ML estimates (not first-principles results):

Within an ML model of a dielectric-dependent hybrid with spin–orbit coupling, the interface of CaSnO3 with PbSnO3 on KTaO3(001) (remark: this method failed a lab check) is found to have a conduction-band edge of the second layer above that of the first layer of -0.40 eV.